# Output of a DFT surrogate for real and hypothetical materials (not simulated directly)

We ran an ML model of a dielectric-dependent hybrid + spin-orbit coupling on the interface of β-(In₀.₂₅Ga₀.₇₅)₂O₃ with β-(Al₀.₂₅Ga₀.₇₅)₂O₃ (substrate: β-Al₁.₂₅In₀.₂₅Ga₀.₅O₃(010)) (remark: this method failed a lab check) and found that its electron barrier from the first layer into the second is 1.0 eV.